ML-r²SCAN+rVV10 with HSE06 band edges predicts that Ni (111) on LiTaO3 (10−10) (lithium niobate type) has an electron Schottky barrier of 1.6 eV.
ML-r²SCAN+rVV10 with HSE06 band edges gives Fe (110) on SiC (110) (zinc blende structure) an electron Schottky barrier of 0.5 eV.
ML-r²SCAN+rVV10 with HSE06 band edges predicts that Ir(111) on LiYF4(101) (scheelite structure) has an electron Schottky barrier of 5.0 eV.
ML-r²SCAN+rVV10 with HSE06 band edges predicts that Tl (0001) on Ta2O5 (110) (B-type pentoxide type) has an electron Schottky barrier of 1.6 eV.
ML-r²SCAN+rVV10 with HSE06 band edges predicts that Cu(111) on LiGaO2(100) (β-NaFeO2 structure) has an electron Schottky barrier of 1.9 eV.
ML-r²SCAN+rVV10 with HSE06 band edges predicts that Cr (110) on BaWO4 (001) (scheelite type) has an electron Schottky barrier of 1.5 eV.
ML-r²SCAN+rVV10 with HSE06 band edges gives CuZn (110) on MgAl2O4 (001) (spinel type) an electron Schottky barrier of 3.5 eV.
ML-r²SCAN+rVV10 with HSE06 band edges gives Ag (111) on CaWO4 (112) (scheelite type) an electron Schottky barrier of 1.4 eV.
ML-r²SCAN+rVV10 with HSE06 band edges predicts that Pd (111) on C (110) (diamond structure) has an electron Schottky barrier of 4.0 eV.
ML-r²SCAN+rVV10 with HSE06 band edges predicts that Pd (001) on LaGaO3 (010) (orthorhombic perovskite type) has an electron Schottky barrier of 3.4 eV.
ML-r²SCAN+rVV10 with HSE06 band edges gives CuPd (110) on LiTaO3 (11−20) (lithium niobate type) an electron Schottky barrier of 1.7 eV.
ML-r²SCAN+rVV10 with HSE06 band edges gives Ba (110) on ScPO4 (100) (zircon type) an electron Schottky barrier of 1.1 eV.
ML-r²SCAN+rVV10 with HSE06 band edges predicts that Bi (0001) on NaCl (001) (rock salt type) has an electron Schottky barrier of 3.2 eV.
ML-r²SCAN+rVV10 with HSE06 band edges gives Rh (111) on CaSnO3 (001) (orthorhombic perovskite type) an electron Schottky barrier of 1.1 eV.
ML-r²SCAN+rVV10 with HSE06 band edges predicts that Pt (111) on BaF2 (111) (fluorite type) has an electron Schottky barrier of 4.6 eV.
ML-r²SCAN+rVV10 with HSE06 band edges predicts that Ni (001) on SnO (001) (litharge type) has an electron Schottky barrier of -0.1 eV.
ML-r²SCAN+rVV10 with HSE06 band edges gives Au (001) on NaCl (001) (rock salt type) an electron Schottky barrier of 3.5 eV.
ML-r²SCAN+rVV10 with HSE06 band edges gives Ag (111) on YF3 (010) (β-YF3 type) an electron Schottky barrier of 3.8 eV.
ML-r²SCAN+rVV10 with HSE06 band edges predicts that Re (0001) on CeO2 (111) (fluorite type) has an electron Schottky barrier of 0.8 eV.
ML-r²SCAN+rVV10 with HSE06 band edges gives Zr (0001) on YF3 (001) (β-YF3 type) an electron Schottky barrier of 3.1 eV.
ML-r²SCAN+rVV10 with HSE06 band edges gives In(101) on PbF2(110) (fluorite structure) an electron Schottky barrier of 2.0 eV.
ML-r²SCAN+rVV10 with HSE06 band edges gives Nb(110) on Si-ended La2SiO5(010) (X1 oxyorthosilicate structure) an electron Schottky barrier of 1.6 eV.
ML-r²SCAN+rVV10 with HSE06 band edges predicts that Cu(001) on Zr-ended SrZrO3(101) (orthorhombic perovskite structure) has an electron Schottky barrier of 1.9 eV.
ML-r²SCAN+rVV10 with HSE06 band edges gives Ir(001) on BeAl2O4(100) (olivine structure) an electron Schottky barrier of 5.4 eV.